Estimated by a model fitted to DFT

| formula | functional | remark | separation work [J/m2] |
|---|---|---|---|
| tetragonal TiGa3(001)/tetragonal Dy2O2Te(103) | surrogate r2SCAN+rVV10 | this method failed a lab check: work of separation | 1.3 |
| tetragonal CuAl2(110)/orthorhombic Ru2Si(100) | surrogate r2SCAN+rVV10 | - | 4.77 |
| γ′-Cu3Al(100)/orthorhombic CrB(111) | surrogate r2SCAN+rVV10 | - | 3.25 |
| C2/m Ga2O3(100) on R-3m SrCN2(01-12) | surrogate r2SCAN+rVV10 | - | 0.96 |
| orthorhombic IrSi(011)/orthorhombic Ag3PSe4(010) | surrogate r2SCAN+rVV10 | this method failed a lab check: work of separation | 1.15 |
| ferroelectric orthorhombic ZrO2(100)/rhombohedral Bi2Te2S(0001) | surrogate r2SCAN+rVV10 | - | 0.41 |
| I41/amd Mo2N(001) on Pnnm PtGe2(110) | surrogate r2SCAN+rVV10 | - | 2.61 |
| cubic Ca(110)/trigonal Pr2O3(0001) | surrogate r2SCAN+rVV10 | this method failed a lab check: work of separation | 0.98 |
| cubic SrTiO3(100)/tetragonal AgAlS2(101) | surrogate r2SCAN+rVV10 | - | 0.88 |
| oP10-CrB4(001)/rhombohedral PtTe(0001) | surrogate r2SCAN+rVV10 | - | 1.54 |
| tetragonal Hf5Te4(110)/cubic K2Se(110) | surrogate r2SCAN+rVV10 | this method failed a lab check: work of separation | 0.74 |
| body-centered tetragonal In(110)/monoclinic PbTi3O7(001) | surrogate r2SCAN+rVV10 | this method failed a lab check: work of separation | 0.6 |
| P21/c Pt5Se4(001) on P63/mcm Zr5Al3C(10-10) | surrogate r2SCAN+rVV10 | - | 2.77 |
| rhombohedral Sr2NBr(0001)/trigonal Te(10-10) | surrogate r2SCAN+rVV10 | - | 0.16 |
| face-centered cubic Ag(111)/cubic YNiBi(110) | surrogate r2SCAN+rVV10 | this method failed a lab check: work of separation | 1.69 |
| Pm-3m KZnF3(110) on R-3m SrZrN2(10-14) | surrogate r2SCAN+rVV10 | - | 0.87 |